ML-DFT-r2SCAN gives a neutral Ca vacancy (V_Ca) in LiCaPt2Si (space group C2) (Ca-rich) a formation energy E_f of 3.35 eV.

ML-DFT-r2SCAN predicts that Na8Y(CN2)3(N3)3 (space group P4/mmm) has an electronic part of the relative permittivity (ε_el) of 2.90.

ML-DFT-r2SCAN gives a neutral Sc vacancy in YSc2P2S (space group Immm) (Sc-rich) a formation energy E_f of 3.71 eV.

ML-DFT-r2SCAN predicts that SrCoSn (space group Pnma) has a K_0 of 47.1 GPa.

ML-r2SCAN+rVV10 gives Mg2HfSnN4 (space group R-3) a heat of formation of -1.07 eV per atom.

ML-r2SCAN with HSE06 band edges gives ReO3 on GaN(0001) (remark: this method failed a lab check) a φ_Bn of 0.26 eV.

ML-r2SCAN+rVV10 predicts that amorphous Sn0.66In0.13Ga0.12Te0.09O1.875 (remark: a learned potential made the glass) has a formation energy per atom (E_form) of -1.75 eV per atom.

ML-DFT-r2SCAN gives the amorphous SiO2/HfO2 interface modified by an oxide layer of 75 at.% Th and 25 at.% Zr on a cation basis (remark: a learned potential made the glass; this method failed a lab check; the HfO2 is largely crystalline) a ΔVt of -0.334 V.

ML-r2SCAN+U gives Tl3CrF6 (space group Fm-3m) a CBM effective mass of 0.59 m_0.

ML-DFT-r2SCAN predicts that Hf9Mn11Si12 (space group P-62m) has a modulus of elasticity in shear of 106 GPa.

ML-DFT-r2SCAN gives LaSiAs (space group Cmcm) a bare plasma frequency ω_pl of 4.25 eV.

ML-r2SCAN+rVV10 predicts that a film of LaRh2(111) on Ta5Ge3(101) (remark: this method failed a lab check) has a work of separation (WoS) of 3.61 J/m^2.

ML-r2SCAN+rVV10 with HSE06 band edges gives the NbC(100)–1L-MoSi2N4 interface (remark: this method failed a lab check) a φ_Bn of 0.05 eV.

ML-DFT-r2SCAN gives the Ca20In3Au9 (110) surface (space group I23) a work function Φ of 2.97 eV.

ML-r2SCAN+rVV10 gives In(101) on a BP(110) substrate (remark: this method failed a lab check) an interfacial cleavage energy of 1.23 J/m^2.

an ML model of a dielectric-dependent hybrid + spin-orbit coupling gives the Ba0.5Ca0.5Sn0.5Ti0.5O3/PbHf0.5Ti0.5O3 interface (substrate: K0.5Na0.5Nb0.5Sb0.5O3(001)) (remark: this method failed a lab check) a valence band step from PbHf0.5Ti0.5O3 to Ba0.5Ca0.5Sn0.5Ti0.5O3 of -1.45 eV.

ML-HSE06 + spin-orbit coupling gives the In0.5Ga0.5As0.9375Sb0.0625/GaAs0.875P0.125 interface (substrate: AlP(110)) (remark: this method failed a lab check) a valence band step from GaAs0.875P0.125 to In0.5Ga0.5As0.9375Sb0.0625 of 0.44 eV.

ML-r2SCAN+rVV10 predicts that the Ca2ZnAs2 (110) surface (space group Ibam) (from the bulk band edges) has a valence band maximum below the vacuum level of 2.83 eV.

ML-r2SCAN with HSE06 band edges gives Pt on diamond(001) (remark: this method failed a lab check) a φ_Bn of 4.43 eV.

an ML model of the study of a defect (r2SCAN, against HSE06's band edges) predicts that La on Cu's site in Ag2CuPO4 (space group P1) (remark: further charges may be stable) has a defect formation energy for a midgap Fermi level, minimized over the allowed atomic chemical potentials of 3.53 eV.

ML-r2SCAN+rVV10 predicts that one tin and one bismuth atom with their lattice sites swapped in Sn2BiTe (space group R-3m) (charge: 0) has a formation energy of a close antisite pair of 0.12 eV.

ML-r2SCAN+rVV10 gives Lu2MgO4 (space group Fd-3m) a K_0 of 146 GPa.

ML-DFT-r2SCAN gives GaN(000-1) contacted by Ca5Si3 an interfacial energy of 0.83 J/m^2.

ML-DFT-r2SCAN gives diamond(110) contacted by MgAu an interfacial energy of 4.38 J/m^2.

ML-DFT-r2SCAN predicts that LaRu on top of a-Al2O3 (remark: a learned potential made the glass; this method failed a lab check) has an eWF of 3.31 eV.

ML-r2SCAN+rVV10 predicts that amorphous Si0.75Al0.25OxNy (N/(N+O) = 0.5) (remark: a learned potential made the glass) has a formation energy per atom (E_form) of -1.98 eV per atom.

ML-DD-RSH-CAM gives a substitutional Cl impurity at the O site (Cl_O) in Li3Y3Al2Se3O12 (space group P2_1/c) (remark: further charges may be stable) an acceptor ionization energy (0/-) of 3.33 eV.

an ML model of a dielectric-dependent hybrid + spin-orbit coupling gives NaTa0.5Sb0.5O3/CaSnO3 on BiAl0.25Sc0.75O3(001) (remark: this method failed a lab check) a conduction band step from NaTa0.5Sb0.5O3 to CaSnO3 of -0.39 eV.

ML-r2SCAN+rVV10 predicts that K8ZnNiAs4 (space group P4/mbm) has a hole effective mass m_p* of 5.9 m_0.

ML-r2SCAN+U predicts that Mn3Ag4Ge2F18 (space group C2/c) has a K_0 of 55 GPa.

an ML model of the study of a defect (r2SCAN+rVV10, against HSE06's band edges) gives H in an interstitial position (H_i) in Pb2Se5 (space group P1) (remark: further charges may be stable) a defect formation energy for a midgap Fermi level, minimized over the allowed atomic chemical potentials of 0.69 eV.

ML-DFT-r2SCAN predicts that amorphous Sn0.53In0.33Ga0.14O1.765 (remark: a learned potential made the glass) has a zero-frequency dielectric constant of 14.9.